Learned estimates of DFT results for known or invented materials (not calculations)

With an ML model of a learned potential, we obtain for non-crystalline Ga₀.₇₆Ta₀.₂₄Ox a mass density (ρ) of 5.13 g/cc.

With ML-DFT-r2SCAN, we obtain for amorphous As70Ta21Y9 oxynitride with 29% N (remark: a learned potential made the glass) a formation energy per atom of -1.79 eV atom⁻¹.

Calculations on Re(0001) on SnO(001) (litharge structure) with ML-r2SCAN+rVV10 with HSE06 band edges yield an electron injection barrier of -0.17 eV.

Calculations on magnesium substituting for neodymium (MgNd) in Nd₃Al₅O₁₂ garnet with ML-DFT-HSE06 (remark: further charges may be stable; 4f levels left out) yield an ε(0/-) − Ev of 0.92 eV.